Crystal; Method; Remark; Work of separation [J m⁻²]
Al(111)/LaGaO₃(010); ML-r2SCAN+rVV10; this method failed a lab check; 2.29
Ir(111)/YTaO₄(1̄11); ML-r2SCAN+rVV10; this method failed a lab check; 1.18
Ba(110)/Zr-terminated ZrB₂(0001); ML-r2SCAN+rVV10; this method failed a lab check; 1.70
Ir(111) on KTaO3(110) (cubic perovskite structure); ML-r2SCAN+rVV10; this method failed a lab check; 0.96